## orthorhombic AsSb3Te6 in Pmc21, orthorhombic, (001) slab, from the bulk band edges
ML-HSE06 hybrid DFT results
VBM depth below vacuum: 4.90 eV

## orthorhombic GeOSe in I212121, orthorhombic, (100) slab
ML-r2SCAN meta-GGA results
VBM depth below vacuum: 6.34 eV